Machine-learning estimates, not calculations

When the (Ti_Hf + K_i) complex in polar orthorhombic HfO2 [Pca21] is calculated with estimated HSE06 (remark: shallow levels aren't counted), the (3-/-) transition level above the valence band is 6.04 eV.

When the (Ru_C + Mn_i) complex in 3C-SiC is calculated with ML-HSE06 (remark: shallow levels aren't counted), the (2+/3+) triple donor level above the valence band is 0.78 eV.

When the (In_Ga + Cu_i) complex in hexagonal GaN is calculated with ML-estimated HSE06, the binding energy of the complex (positive if bound) for (In_Ga-Cu_i)^{+} from In_Ga^{0} + Cu_i^{+} is 0.1 eV.

We ran ML-HSE06 on migration of the Zn interstitial in corundum Al2O3 (net charge 0) and found that its migration barrier is 1.3 eV.